Ca2Rh12Sb7 in P-6 was studied in ML-r²SCAN, where its ħω_p equals 2.0 eV.

Within ML-r²SCAN, Sr2Rh6YGa in R-3m is found to have a ħω_p of 2.2 eV.

Within ML-r²SCAN, WFe3Al2 in P4/mmm is found to have a ħω_p (r²SCAN) of 2.8 eV.

Within ML-r²SCAN, Al8CrCuIrPt4 in R-3m is found to have a ħω_p of 4.4 eV.

NiAl6Ga2 in P2/m was studied in ML-r²SCAN, where its ħω_p equals 6.4 eV.

Within ML-r²SCAN, Pd4CuGa3 in P4/mmm is found to have a ħω_p of 6.6 eV.

Within ML-r²SCAN, Cu7SnPd16Pt4 in Immm is found to have a ħω_p of 3.8 eV.

Within ML-r²SCAN+rVV10, La4BTe2S in Cmme is found to have a ħω_p of 2.4 eV.